Surrogate-model predictions

CdCl2(0001) covered by Pd(111) was studied in ML-predicted r2SCAN+rVV10 (remark: this method failed a lab check: work of separation), where its interfacial work of separation equals 0.54 J/m². Within ML-predicted r2SCAN+rVV10, FePd(101) covered by monoclinic MoO2(10-1) is found to have an interfacial work of separation of 1.73 J/m². Within ML-predicted r2SCAN+rVV10, BaZnOS(010) covered by TaON(111) is found to have an interfacial work of separation of 1.02 J/m². Ag2BaGeS4(001) covered by TiC(100) was studied in ML-predicted r2SCAN+rVV10 (remark: this method failed a lab check: work of separation), where its interfacial work of separation equals 0.75 J/m².